Estimates, from a fitted model

# ML-estimated lattice constant [Å]; ML-estimated bulk modulus [GPa]; ML-estimated formation enthalpy [eV per atom]
Eu0.95Ca0.05Cd2As2 (#164), 4.413 51 -0.74
MgAg2Ge2 (#139), 4.253 75 -0.05
NaVCdF6 (#163), 5.761 52 -2.93
RbK2ZnO2 (#139), 6.213 32.5 -1.38
HfCr13 (Fm-3c), 8.58 177 0.05
ZnMoN2 (#186), 2.853 253 -0.46
NiGeAs (#189), 6.222 120 -0.27
Al0.864Ir0.136N (#186), 4.167 208 -1.36
Zn0.8Mn0.2Ga2Se4 (#121), 5.645 48.0 -0.79
Mg2LaSbO6 (#225), 6.078 147 -2.84
DyCdCu4 (#216), 7.06 105 -0.24
Fe0.33Co1.67CrGa (#216), 5.940 185 -0.16
H4CV2O (#113), 4.720 77 -0.66
Al6B4AuS15F3 (#176), 9.62 35.2 -1.25
Nd2Sr15Si2 (#166), 11.26 16.2 -0.16
Fe2MnSn0.7Sb0.3 (#194), 5.506 99 -0.05
Ta2Fe3Sn (#194), 5.228 198 -0.16
AlBiSBr4 (#82), 9.76 15.2 -1.00
TlNi3Se3 (P63/m), 6.75 53 -0.32
Ba0.5Ca0.5TiO3 (#99), 3.964 137 -3.45
Zr6CoSn1.8Bi0.2 (#189), 8.10 110 -0.53
Y0.31Zr0.69Fe2 (Fd-3m), 7.44 126 -0.20
HoCoGa (P-62m), 6.33 93 -0.52
Ca2BaPtO5 (#127), 7.94 109 -2.44
CeAl2BIr0.15Ru1.85 (#123), 4.728 144 -0.68
CePrNi (#194), 8.18 43.8 -0.26
Zn0.45Cd2.55As2 (#142), 11.68 57 -0.14
ZnS0.99O0.01 (#160), 3.794 79 -1.06
TmFe6B6 (#139), 7.52 219 -0.42
InSbTe3 (#166), 4.481 35.4 -0.24
NaCdSb (F-43m), 5.725 32.3 -0.39
BiInAu2 (Fm-3m), 5.332 76 -0.16